Neural-network predictions for possibly hypothetical materials (not calculations):

Calculations on a Ga-for-P substitution (GaP) in Ba3(BO3)P in P63/mmc, no. 194 (in the growth limit that most favours this defect) with ML-r2SCAN with HSE06 band edges (remark: further charges may be stable) yield a ΔH_f (E_F = E_VBM + E_g/2) of 1.9 eV. With an ML model of the study of a defect (r2SCAN, against HSE06's band edges), we obtain for interstitial Al in Sm2Hf2O7 in C2/m (remark: further charges may be stable) a defect formation energy at mid-gap under the most favorable growth conditions of -1.0 eV. With ML-r2SCAN with HSE06 band edges, we obtain for a Sb-for-Ge substitution (SbGe) in copper cadmium germanium selenide (Cu2CdGeSe4) in I-42m, no. 121 (in the growth limit that most favours this defect) (remark: further charges may be stable) a ΔH_f (E_F = E_VBM + E_g/2) of 1.0 eV. Calculations on S on Ge's site in GeS in Pnma (in the growth that favours it most) with ML-r2SCAN+rVV10 with HSE06 band edges (remark: further charges may be stable) yield a ΔH_f (E_F = E_VBM + E_g/2) of 2.0 eV.